bcc Na(100) on a trigonal CaO2H2(0001) substrate
functional: ML-r2SCAN+rVV10
remark: this method failed a lab check
work of separation: 0.23 J m⁻²

(1 0 0)-oriented monoclinic In1 Pd8 V2 surface [#12]
functional: ML-DFT-r2SCAN
work function: 4.51 eV

(10-10)-oriented trigonal Ba1 H1 Lu1 O2 surface [#144]
functional: ML-DFT-r2SCAN
surface energy σ: 0.93 J m⁻²

RuAl(110)/BaWO4(001) (scheelite type)
functional: ML-r2SCAN+rVV10 with HSE06 band edges
Schottky barrier height for electrons: 1.97 eV